| formula | symmetry | system | method | remark | result |
|---|---|---|---|---|---|
| amorphous silicon titanium scandium oxide (Ti/(Si+Ti+Sc) = 0.23, Sc/(Si+Ti+Sc) = 0.07) | - | - | ML-DFT-HSE06 | a learned potential made the glass | estimated gap with tail states 4.8 eV |
| Co2Pd2O7 | Fd-3m | (111) surface | ML-RPBE | - | adsorption energy of OOH by RPBE 3.9 eV |